Values estimated by a neural network for possibly hypothetical materials:

compound	theory	remark	total dielectric constant (electronic + ionic)
amorphous Zr61Sr23Hf16 oxide	ML-DFT (r2SCAN)	a learned potential made the glass	19.7
a-PbO–Ta2O5–SiO2 (64.1 mol% PbO, 28.2 mol% Ta2O5, 7.7 mol% SiO2)	ML-DFT (r2SCAN)	a learned potential made the glass	20.2
amorphous Ti80Ba20 oxide	ML-DFT (r2SCAN)	a learned potential made the glass	24.7
amorphous Nb64Hf31Bi5 oxide	ML-DFT (r2SCAN)	a learned potential made the glass	21.1
amorphous Ge54Si46 oxide	ML-DFT (r2SCAN)	a learned potential made the glass	4.67
a-SnO2–MgO–HfO2–In2O3 (61.4 mol% SnO2, 16.9 mol% MgO, 15.9 mol% HfO2, 5.8 mol% In2O3)	ML-DFT (r2SCAN)	a learned potential made the glass	15.1
a-Si0.84Hf0.16ON0.67	ML-DFT (r2SCAN)	a learned potential made the glass	7.5
a-Mg0.57B0.43O0.55N0.45	ML-DFT (r2SCAN)	a learned potential made the glass	8.6
a-ZrO2–Ta2O5–WO3–SiO2 (46.7 mol% ZrO2, 19.8 mol% Ta2O5, 22.8 mol% WO3, 10.8 mol% SiO2)	ML-DFT (r2SCAN)	a learned potential made the glass	15.6
a-P2O5–Li2O (78 mol% P2O5, 22 mol% Li2O)	ML-DFT (r2SCAN)	a learned potential made the glass	5.30
a-Zn0.83Bi0.12Ge0.05O0.85N0.17	ML-DFT (r2SCAN)	a learned potential made the glass	14.9
a-Ga2O3–HfO2–SnO2–In2O3 (21.3 mol% Ga2O3, 38.7 mol% HfO2, 32.3 mol% SnO2, 7.7 mol% In2O3)	ML-DFT (r2SCAN)	a learned potential made the glass	15.0
a-Sc0.43Zr0.29Hf0.28O1.11N0.45	ML-DFT (r2SCAN)	a learned potential made the glass	24.6
amorphous H41N28B17Si14 at 2.492 g/cm³	ML-DFT (r2SCAN)	a learned potential made the glass	7.5
amorphous Si90C4N6 at 2.651 g/cm³	ML-DFT (r2SCAN)	a learned potential made the glass	18.8
amorphous Ge52As15Se33	ML-DFT (r2SCAN)	a learned potential made the glass	20.6
amorphous Zn71Y16Sb13 oxide	ML-DFT (r2SCAN)	a learned potential made the glass	14.6
a-TiO2–Na2O (85.1 mol% TiO2, 14.9 mol% Na2O)	ML-DFT (r2SCAN)	a learned potential made the glass	23.7
amorphous Sb56Al44 oxynitride with 51% N	ML-DFT (r2SCAN)	a learned potential made the glass	17.9
amorphous Zr49Hf32Co19 oxynitride with 6% N	ML-DFT (r2SCAN)	a learned potential made the glass	21.5
amorphous Si79Lu12Co9 oxynitride with 12% N	ML-DFT (r2SCAN)	a learned potential made the glass	6.01
amorphous B67Na24Al9 oxide	ML-DFT (r2SCAN)	a learned potential made the glass	5.06
a-Pb23In17Te60 (at.%)	ML-DFT (r2SCAN)	a learned potential made the glass	30.5
a-Al2O3–WO3–SnO2 (40.8 mol% Al2O3, 36.6 mol% WO3, 22.5 mol% SnO2)	ML-DFT (r2SCAN)	a learned potential made the glass	9.9
a-Al0.45Si0.34Zr0.21O0.85N0.62	ML-DFT (r2SCAN)	a learned potential made the glass	11.7
a-HfO2–SiO2 (74 mol% HfO2, 26 mol% SiO2)	ML-DFT (r2SCAN)	a learned potential made the glass	13.8
amorphous In9Sb3Se88	ML-DFT (r2SCAN)	a learned potential made the glass	12.2
a-Ta2O5–SnO2 (35.1 mol% Ta2O5, 64.9 mol% SnO2)	ML-DFT (r2SCAN)	a learned potential made the glass	16.1
a-SiO2–Al2O3–GeO2–MgO (52.3 mol% SiO2, 16.3 mol% Al2O3, 27.9 mol% GeO2, 3.5 mol% MgO)	ML-DFT (r2SCAN)	a learned potential made the glass	5.38
a-SiO2–P2O5 (86.4 mol% SiO2, 13.6 mol% P2O5)	ML-DFT (r2SCAN)	a learned potential made the glass	4.05
a-Ta2O5–Al2O3–In2O3–ZrO2 (68.6 mol% Ta2O5, 13.3 mol% Al2O3, 8.6 mol% In2O3, 9.5 mol% ZrO2)	ML-DFT (r2SCAN)	a learned potential made the glass	16.5
amorphous Si44N49O7 at 2.537 g/cm³	ML-DFT (r2SCAN)	a learned potential made the glass	7.16